Estimated by a model fitted to DFT

Task: estimate the ML-HSE06 result for Se on O's site next to interstitial K in HfO2 (Pca21) (remark: shallow levels aren't counted).
Answer: (3+/+) thermodynamic transition level above the valence band edge 1.65 eV